Learned estimates of DFT results for possibly hypothetical materials:

Formula	Functional	Remark	E_form [eV per atom]
amorphous Ca67W20In13 oxide	ML-r2SCAN+rVV10	a learned potential made the glass	-2.80
a-Ge–As–Te (50 at.% Ge, 25 at.% As and 25 at.% Te)	ML-r2SCAN+rVV10	a learned potential made the glass	0.11
a-Ti₀.₀₆Sn₀.₀₅Te₀.₈₉	ML-r2SCAN+rVV10	a learned potential made the glass	0.02
a-Ge₀.₁₄As₀.₁₂Te₀.₃₈Se₀.₃₆	ML-r2SCAN+rVV10	a learned potential made the glass	-0.02
a-Te₀.₇₆B₀.₁₇Zr₀.₀₇O₁.₉₂	ML-r2SCAN+rVV10	a learned potential made the glass	-1.45
amorphous Si32Sb9Te59	ML-r2SCAN+rVV10	a learned potential made the glass	0.02
amorphous Ga43In42Ta15 oxide	ML-r2SCAN+rVV10	a learned potential made the glass	-2.12
a-Zn₀.₇₄In₀.₁₉Sn₀.₀₇O₁.₁₆	ML-r2SCAN+rVV10	a learned potential made the glass	-1.61
a-Al₀.₃₃Te₀.₂₄Se₀.₄₃	ML-r2SCAN+rVV10	a learned potential made the glass	-0.59
Sc₀.₈₃Sr₀.₁₃Cr₀.₀₄ metallic glass	ML-r2SCAN meta-GGA	a learned potential made the glass	0.16
a-Ge₀.₇₂Sr₀.₂₈O₁.₇₂	ML-r2SCAN+rVV10	a learned potential made the glass	-2.13
Fe₀.₄Ni₀.₂₅Nb₀.₁₆B₀.₁₉ metallic glass	ML-r2SCAN meta-GGA	a learned potential made the glass	-0.04